Rough figures, taken from calculations and perturbed at random

[approximate HSE06] orthorhombic Si2N2O, vacant O site next to a V_O vacancy: -1/-2 level below the conduction band minimum = 0.88 eV
[approximate HSE06] zincite (ZnO), N substituting for O paired with Na replacing a Zn atom (remark: N_O–Na_Zn(+4) may not be converged): E_C − ε(+4/+2) = 2.27 eV